Estimates from a network trained on simulations for real and hypothetical materials:

Crystal; Symmetry; Method; Estimated electronic band gap [eV]
CrPtZnO3; P1, triclinic; ML-HSE06; 0.07